Neither calculated nor measured, every value below is a machine-learned model's estimate of what the named method would find. Some random noise has been added.

In the case of a carbon–niobium defect pair (C$_{Ge}$–Nb$_{i}$) in α-Ge, the pairing energy (> 0 is attractive) for neutral pair from neutral constituents from estimated HSE06 is about 1.41 eV.
The interfacial work of separation (both surfaces relaxed, impurity retained by the one that binds it more strongly) obtained with estimated r²SCAN for the Sn(100)/TaN(101̄1) (ε-TaN structure) boundary decorated with 0.58 ML of S (remark: not checked against measurements) is 0.17 J m⁻².
For the pair binding energy (> 0 is attractive) for neutral pair from neutral constituents for the S_Ge–Ag_i center in α-Ge, the estimated HSE06 value is 0.8 eV.
If you need the complex binding energy (neutral pair from neutral constituents, > 0 is attractive) for H$_{\mathrm{C}}$-Nb$_{\mathrm{Si}}$ in 4H-SiC, estimated HSE06 gives 3.70 eV.
